Neural-network predictions:

ML-r²SCAN run on Ca4Fe4NiHgGe6 (R-3m) finished: imaginary permittivity ε″ at 633 nm = 15.6
ML-r²SCAN run on Sr2Y3Ge3B6Rh9 (P1, triclinic) finished: imaginary permittivity ε″ at 633 nm = 17.5
ML-r²SCAN run on intermetallic NiIr2Au (R-3m, rhombohedral) finished: imaginary permittivity ε″ at 633 nm = 26.6
ML-r²SCAN+rVV10 run on SrRhSb (P63/mmc) finished: imaginary permittivity ε″ at 633 nm = 10.1